Machine-learning estimates for real and hypothetical materials (not simulated directly):

[ML-r²SCAN] wurtzite-stannite Ag2ZnGeS4, neutral vacancy on the Ge sublattice, germanium chemical potential at its upper limit: formation energy E_f = 3.89 eV
[ML-r²SCAN] Sc5Ta2N8 [C2/m], (100) surface: vacuum work function = 2.53 eV